formula; theory; remark; n (λ = 633 nm)
amorphous Hf38Y37Zr25 oxide; ML-r2SCAN with HSE06's shift; "a learned potential made the glass; this method failed a lab check"; 2.078
amorphous 30SiO₂-28TiO₂-22SrO-20ZrO₂ (mol%); ML-r2SCAN with HSE06's shift; "a learned potential made the glass; this method failed a lab check"; 1.897
amorphous Ti55Te45 oxide; ML-r2SCAN with HSE06's shift; "a learned potential made the glass; this method failed a lab check"; 2.289
amorphous 22.7Bi₂O₃-41.7SiO₂-35.6SrO (mol%); ML-r2SCAN with HSE06's shift; "a learned potential made the glass; this method failed a lab check"; 1.917